# A fitted model's guesses for materials that may not exist (not first-principles results)

According to ML-r²SCAN+U+rVV10, Ge2O5Sr in #19 has a second-order elastic constant C13 of 62 GPa. According to ML-DFT-r2SCAN, Ta3C2O in C2/m has a second-order elastic constant C13 of 193 GPa. At the ML-DFT-r2SCAN level, La6HgGe2S14 in P3 shows a second-order elastic constant C13 of 45 GPa. According to ML-DFT-r2SCAN, BaMg3Y2 in #123 has a second-order elastic constant C13 of 26 GPa.